melt-quenched amorphous Sn0.59Al0.29In0.12Ox; ML-r2SCAN+rVV10 (remark: a learned potential made the glass); material density 5.89 g/cm3
melt-quenched amorphous Bi–Zr–Se (59 at.% Bi, 17 at.% Zr and 24 at.% Se); ML-r2SCAN+rVV10 (remark: a learned potential made the glass); material density 7.44 g/cm3
melt-quenched amorphous Ge–Si–As–Te (21 at.% Ge, 27 at.% Si, 40 at.% As and 12 at.% Te); ML-r2SCAN+rVV10 (remark: a learned potential made the glass); material density 4.48 g/cm3
melt-quenched amorphous hafnium silicon zirconium oxide (Si/(Hf+Si+Zr) = 0.27, Zr/(Hf+Si+Zr) = 0.24); ML-r2SCAN+rVV10 (remark: a learned potential made the glass); material density 6.52 g/cm3